## trigonal NiZrF6 [P-31c]
ML-r²SCAN+U results
predicted slope of the minimum direct gap vs. ln(V/V0): -0.19 eV

## monoclinic Sn3PtO8 [Cm]
ML-r²SCAN+U+rVV10 results
predicted slope of the minimum direct gap vs. ln(V/V0): -5.79 eV

## K2Ge2Si2O7 [P-3m1]
ML-r2SCAN results
predicted slope of the minimum direct gap vs. ln(V/V0): 1.60 eV

## trigonal BaInSnH [P3m1]
ML-r2SCAN results
predicted slope of the minimum direct gap vs. ln(V/V0): -2.98 eV

## Sr2ZnCdO2S2 [P3m1]
ML-r2SCAN results
predicted slope of the minimum direct gap vs. ln(V/V0): -3.42 eV

## orthorhombic RaF2 [Pnma]
ML-r2SCAN results
predicted slope of the minimum direct gap vs. ln(V/V0): -4.89 eV

## trigonal BaMnTeO6 [P312]
ML-r²SCAN+U results
predicted slope of the minimum direct gap vs. ln(V/V0): -2.96 eV

## Cs2Sr5Te3Se4 [Aem2]
ML-r²SCAN+rVV10 results
predicted slope of the minimum direct gap vs. ln(V/V0): 0.90 eV

## monoclinic C2H9InN2 [Cc]
ML-r²SCAN+rVV10 results
predicted slope of the minimum direct gap vs. ln(V/V0): 0.18 eV

## monoclinic CsNb(PO4)2 [C2/m]
ML-r2SCAN results
predicted slope of the minimum direct gap vs. ln(V/V0): -1.19 eV

## CsGeSbTe3 [P21/m]
ML-r²SCAN+rVV10 results
predicted slope of the minimum direct gap vs. ln(V/V0): -0.17 eV

## rhombohedral Li2TeO4 [R-3]
ML-r2SCAN results
predicted slope of the minimum direct gap vs. ln(V/V0): -1.25 eV

## monoclinic ZnCr2SnF10 [P2/m]
ML-r²SCAN+U results
predicted slope of the minimum direct gap vs. ln(V/V0): 0.58 eV

## triclinic Ba2B2PdPtO9 [P-1]
ML-r2SCAN results
predicted slope of the minimum direct gap vs. ln(V/V0): -0.97 eV

## hexagonal Rb6CoS4 [P63mc]
ML-r²SCAN+rVV10 results
predicted slope of the minimum direct gap vs. ln(V/V0): -1.22 eV

## MgV6CoH8O10 [P21/c]
ML-r²SCAN+U+rVV10 results
predicted slope of the minimum direct gap vs. ln(V/V0): 0.94 eV

## trigonal ZrW2O8 [P-3m1]
ML-r²SCAN+rVV10 results
predicted slope of the minimum direct gap vs. ln(V/V0): 0.04 eV

## ScWN3 [Cmcm]
ML-r2SCAN results
predicted slope of the minimum direct gap vs. ln(V/V0): 1.37 eV

## monoclinic Mg4EuS5 [C2/m]
ML-r2SCAN results
predicted slope of the minimum direct gap vs. ln(V/V0): 1.79 eV

## Ge3SnTe4 [Pm]
ML-r²SCAN+rVV10 results
predicted slope of the minimum direct gap vs. ln(V/V0): 2.67 eV

## Hf3Sc7CuO17 [P-4m2]
ML-r2SCAN results
predicted slope of the minimum direct gap vs. ln(V/V0): 1.02 eV

## Rb2OsCl6 [Fm-3m]
ML-r²SCAN+rVV10 results
predicted slope of the minimum direct gap vs. ln(V/V0): 0.71 eV

## NaCr(PH3)6(ClO4)2Cl2 [R-3]
ML-r²SCAN+U+rVV10 results
predicted slope of the minimum direct gap vs. ln(V/V0): -0.63 eV

## HfNbTl2B2O8 [C2/m]
ML-r²SCAN+rVV10 results
predicted slope of the minimum direct gap vs. ln(V/V0): 1.66 eV

## monoclinic KPrGeSe4 [P21]
ML-r²SCAN+rVV10 results
remark: 4f levels left out
predicted slope of the minimum direct gap vs. ln(V/V0): 1.54 eV

## triclinic Ag2InV2S6 [P-1]
ML-r2SCAN results
predicted slope of the minimum direct gap vs. ln(V/V0): 0.71 eV

## hexagonal ScTa3S6 [P6322]
ML-r2SCAN results
predicted slope of the minimum direct gap vs. ln(V/V0): -0.63 eV

## K2Ba(NO3)4 [Cc]
ML-r²SCAN+U results
predicted slope of the minimum direct gap vs. ln(V/V0): 0.04 eV

## Sb2Hf2O7 [Pbcn]
ML-r2SCAN results
predicted slope of the minimum direct gap vs. ln(V/V0): 2.17 eV

## orthorhombic K2GeBr3 [Pnma]
ML-r²SCAN+rVV10 results
predicted slope of the minimum direct gap vs. ln(V/V0): 0.57 eV

## BiOsO4 [I41md]
ML-r²SCAN+U results
predicted slope of the minimum direct gap vs. ln(V/V0): 2.21 eV

## monoclinic Li2Zn7Ga7Ag7Se22 [C2/c]
ML-r2SCAN results
predicted slope of the minimum direct gap vs. ln(V/V0): -2.54 eV